Learned estimates of DFT results for real and hypothetical materials:

CaBe4O5 in Pnna by ML-r2SCAN => ΔEf -2.95 eV atom⁻¹